Machine-learning estimates, not calculations

diamond cubic Si [Fd-3m], interstitial N next to interstitial Na by ML-estimated HSE06 (remark: shallow levels aren't counted) -> donor ionization energy (1+/0) 0.88 eV